According to ML-r²SCAN, GaMnN2 (C2/m) has a predicted band-gap energy of 0.15 eV.